Machine-learned estimates follow: all values approximate what the named method would give, and none is a calculation or measurement. Some random noise has been added.

The estimated r2SCAN+rVV10 functional places the work of separation (relaxed, with the impurity staying on whichever surface gives the lower energy) for Ag(001) on ζ-Fe2N-type Mo2C(111) with a sheet density of 8.2e14 S atoms per cm² trapped beneath the film (remark: this method has passed no lab check, and failed one on pairs that react) at 1.1 J/m2.
In the estimated r2SCAN+rVV10 description of In(101)/B-ended aluminium diboride-type VB2(0001) with C at a coverage of 0.86 ML between film and substrate (remark: this method has passed no lab check, and failed one on pairs that react), the impurity-modified work of separation is 1.2 J/m².
Result for the Pb(111)/rutile-type MgF2(110) interface after the addition of an amount of S equivalent to 0.57 ML (remark: this method failed a lab check: a work of adhesion's change between two substrates), estimated r2SCAN+rVV10 level, relaxed work of adhesion: 0.6 J/m².
With estimated r2SCAN+rVV10, the relaxed separation work for the Nb(110)/fluorite-type BaF2(110) stack with 10.4 atoms/nm² of Al between the layers (remark: this method failed a lab check: a work of adhesion's change between two substrates) is 0.9 J/m².
If you need the interfacial work of separation for Ta(110) on ZrO2-ended cubic perovskite-type BaZrO3(001) with 2.8e14 atoms/cm² of S trapped beneath the film (remark: this method failed a lab check: a work of adhesion's change between two substrates), estimated r2SCAN+rVV10 gives 0.8 J/m².
When Cu3Au(111)/Al-ended 211 MAX-type Ti2AlN(0001) with a sheet density of 1.1e15 Ti atoms per cm² between film and substrate (remark: not checked against measurements) is treated with estimated r2SCAN, the work of adhesion (energy per area to part the interface into relaxed surfaces, leaving the impurity where the energy is lower) is about 3.3 J/m².
For the impurity-modified work of separation of the interface between Al(001) and rock salt-type NaF(110) containing 2.3 atoms/nm² of P (remark: this method failed a lab check: a work of adhesion's change between two substrates), estimated r2SCAN+rVV10 yields 0.63 J/m2.
The table lists the estimated r2SCAN+rVV10 relaxed adhesion energy (work per area to split the interface, minimized over which surface keeps the impurity) for Ir(111) bonded to La2O3(0001) (A-type sesquioxide structure) with an amount of B equivalent to 0.44 ML in between (remark: this method failed a lab check: a work of adhesion's change between two substrates) as 2.49 J/m².
The estimated r2SCAN+rVV10 value of the interfacial work of separation for Bi(0001) bonded to TaN-ended tungsten carbide-type TaN(10-11) with B at a coverage of 1.50 ML in between (remark: this method has passed no lab check, and failed one on pairs that react) is 1.3 J/m2.
Going by estimated r2SCAN+rVV10, the relaxed work of separation (impurity left on the energetically preferred surface) for W(110) bonded to B-ended CuAl2-type Mo2B(001) with S at 0.89 monolayer coverage in between (remark: this method has passed no lab check, and failed one on pairs that react) should be 2.2 J/m2.
Entry for Pd(111) bonded to rock salt-type TiN(110) with 9.1 atoms of H per square nanometre in between (remark: not checked against measurements): estimated r2SCAN interfacial work of separation = 1.9 J/m².
For reference, the estimated r2SCAN+rVV10 film-substrate work of separation (including relaxation, with the impurity remaining on the surface where it is more stable) for the Bi(0001)/Ti-ended TiB2(0001) (aluminium diboride structure) junction incorporating an amount of N equivalent to 0.57 ML (remark: this method has passed no lab check, and failed one on pairs that react) is 1.6 J/m2.
The entry for the Ca(111)/Ti-ended Ti2AlC(0001) (211 MAX structure) interface after the addition of an amount of B equivalent to 0.57 ML (remark: this method has passed no lab check, and failed one on pairs that react) records the estimated r2SCAN+rVV10 film-substrate work of separation (including relaxation, with the impurity remaining on the surface where it is more stable) as 2.5 J/m².
For a layer of Au(001) on a substrate of IrO2(110) (rutile structure) with 7.5e14 atoms/cm² of H sandwiched between them (remark: this method has passed no lab check, and failed one on pairs that react), the work of separation (relaxed separated slabs minus the joined interface, per unit area, with the impurity on its preferred side) at the estimated r2SCAN+rVV10 level of theory is 0.9 J/m2.
